Estimates for ideal, clean interfaces

| Crystal | Functional | Work of separation [J/m²] |
|---|---|---|
| Zr(10-11) on Y3Ge5(011) | surrogate r2SCAN+rVV10 | 3.14 |